Surrogate-model predictions

beta-Si3N4 (space group P63/m), O_N-Na_i pair; estimated HSE06; binding energy (positive if they attract) (between neutral defects) 2.89 eV
h-BN (space group P63/mmc), complex of a F atom occupying a N site and interstitial Ni; surrogate HSE06; neutral binding energy 2.14 eV
HfZrO4 (space group Pc), first-neighbour pair formed by Mn at a site normally held by Hf and the Sc_Hf substitutional defect, an ordered alloy; ML-HSE06; complex binding energy, Mn_Hf(0) + Sc_Hf(-1) → Mn_Hf–Sc_Hf(-1) 0.05 eV
monoclinic ZrO2 (space group P21/c), Ca at a Zr site paired with interstitial Co; estimated HSE06; binding energy (positive if they attract) (Fermi level at mid-gap) 1.26 eV
β-Ga2O3, In_Ga-Li_i pair; surrogate HSE06; binding energy (positive if they attract) (In_Ga(0) + Li_i(+1) → In_Ga–Li_i(+1)) 0.03 eV
c-Si, vacancy of Si next to interstitial C; ML-predicted HSE06; binding energy (positive if they attract) (v_Si(-1) + C_i(0) → v_Si–C_i(-1)) 3 eV
wurtzite ZnO, Mg replacing a Zn atom next to N substituting for O; ML-HSE06; energy gain upon Mg_Zn(0) + N_O(+3) → Mg_Zn–N_O(+3) -0.12 eV
quartz (SiO2) (space group P3221), O interstitial beside N at an O site; ML-predicted HSE06; complex binding energy for total charge +2 1.85 eV
zinc-blende GaSb (space group F-43m), Y_Ga substitutional defect and a single Ga vacancy on neighbouring sites; estimated HSE06; complex binding energy, Y_Ga(0) + v_Ga(-1) + h⁺ → Y_Ga–v_Ga(0) 0.42 eV
3C-SiC, single O atom replacing C paired with In on the Si sublattice at nearest-neighbour distance; estimated HSE06; binding energy (Fermi level at mid-gap) 2.09 eV
θ-Al2O3, substitutional sodium on the aluminum sublattice paired with zinc at an aluminum site; ML-estimated HSE06; binding energy (Fermi level at the valence band's top) 0.26 eV
crystalline InGaZnO4, with Ga and Zn ordered in rows, complex of Li on the Zn site and Ta on the In site; ML-predicted HSE06; binding energy of the pair in charge state +1 0.74 eV
zinc-blende GaAs, interstitial C next to interstitial F; surrogate HSE06; complex binding energy with E_F at the conduction band's bottom 0.42 eV
3C-GaP, nearest-neighbor pair of an extra, interstitial N atom and C on the P site; ML-estimated HSE06; charge-conserving binding energy for C_P(-1) + N_i(0) → C_P–N_i(-1) 0.62 eV
B1 MgO, phosphorus at a magnesium site next to scandium substituting for magnesium; ML-estimated HSE06; binding energy in the neutral charge state 1.97 eV
wurtzite GaN (space group P63mc), Fe on Ga's site next to interstitial O; surrogate HSE06; association energy for Fe_Ga(0) + O_i(-2) → Fe_Ga–O_i(-2) 0.42 eV